Neural-network predictions (not first-principles results):

Task: estimate the ML-r²SCAN result for RbSn3As3 in Pnma.
Answer: effective hole mass 0.62 m_e